CaY2S2F4 (I4/mmm) by ML-DD-RSH-CAM => estimated band gap 3.58 eV
trigonal Al₂CdI₂Br₆ (P3̄) by ML-r²SCAN+U+rVV10 => estimated band gap 3.20 eV
palladium silicide (0001)/strontium fluoride (111) by ML-r²SCAN+rVV10 with HSE06 band edges (remark: this method failed a lab check) => electron barrier 3.30 eV
cubic Ta₂₆YC₂₇ (Fm3̄m), Y and Ta on each other's sites, charge: 0 by ML-DFT (r2SCAN) => energy to exchange two nearby atoms 0.59 eV
triclinic Ta₂Sr₆O₁₁ (P1) by ML-hybrid DFT (HSE06) => estimated band gap 5.34 eV
trigonal Bi₃Ta₂Ca (P3̄m1), (011̄2) facet by ML-DFT (r2SCAN) => work function 3.91 eV
tetragonal Zr₂BaLiF₁₁ (I4/m) by ML-DFT (r2SCAN) => electronic permittivity 2.47
Zn₂PN₃(100)/neodymium oxysulfide (0001) stack by ML-r²SCAN+rVV10 (remark: this method failed a lab check) => work of separation 1.29 J/m²
orthorhombic Al₄CuPr (Cmcm), (041) facet by ML-r²SCAN+rVV10 => surface energy 1.40 J/m2
rhenium monosilicide/boron arsenide (110) Schottky junction by ML-r²SCAN with HSE06 band edges (remark: this method failed a lab check) => electron barrier 1.46 eV
amorphous La55Si45 oxide by ML-DFT (r2SCAN) (remark: a learned potential made the glass) => formation energy -3.41 eV/atom
monoclinic ZnCu₈Pb₃O₈ (P2/c), (001) facet by ML-DFT (r2SCAN) => ionization energy 4.31 eV
tetragonal Rh₄WY₄ (P4/nmm), (100) facet by ML-DFT (r2SCAN) => work function 3.40 eV
triclinic C₅H₆N₂NiO₆ (P1̄) by ML-r²SCAN+U and HSE06 => electronic permittivity 2.78
trigonal Al₅Cu₂Hf₄ (P3m1) by ML-DFT (r2SCAN) => plasma frequency 2.69 eV
MgY/3C-SiC(110) Schottky junction by ML-DFT (r2SCAN) => interface energy 1.16 J/m²